Output of a DFT surrogate for possibly hypothetical materials.

Calculations on a neutral Hf vacancy in Fe3Hf (Pm-3m) (Hf-rich) with ML-r2SCAN yield a ΔE$_f$ of 3.3 eV.

Calculations on SSeSr$_2$ (R$\bar{3}$m) with ML-r²SCAN+rVV10 yield a bulk elastic modulus of 50 GPa.

Calculations on melt-quenched amorphous Ge$_{47}$Si$_5$Se$_{48}$ with an ML model of a learned potential yield a density ρ of 4.5 g cm⁻³.

With ML-r2SCAN, we obtain for amorphous In46Bi42B12 oxide (remark: a learned potential made the glass) a static relative permittivity ε$_r$ of 20.

Calculations on Y5Rh2V4 (Pbam) with ML-r2SCAN yield a predicted band gap of 0.0 eV.

Calculations on tetragonal SrGa$_4$(101) deposited on monoclinic XeF$_3$(10$\bar{1}$) with ML-r²SCAN+rVV10 with HSE06 band edges (remark: this method failed a lab check) yield an n-type Schottky barrier of 1.2 eV.

Calculations on a crystalline Sc electrode on a-Al$_2$O$_3$, interfacial oxygen 4.5 nm⁻² with ML-r2SCAN (remark: a learned potential made the glass) yield an ideal work of separation with unrelaxed surfaces of 3.6 J m-2.

Calculations on amorphous As89Y11 oxide with ML-r2SCAN (remark: a learned potential made the glass) yield a predicted band gap including tail states of 3.3 eV.